# Surrogate-model predictions (not calculations)

With ML-HSE06, we obtain for TiCs2Te2Se (space group P1) an estimated bandgap energy of 1.63 eV.
With ML-HSE06, we obtain for NiGaCr4S8 (space group Ama2) an estimated bandgap energy of 1.44 eV.
With ML-HSE06, we obtain for MgY2CaNa2Te2Se4 (space group P-1) an estimated bandgap energy of 2.23 eV.
Calculations on YLiCsF5 (space group C2/c) with ML-HSE06 yield an estimated bandgap energy of 8.92 eV.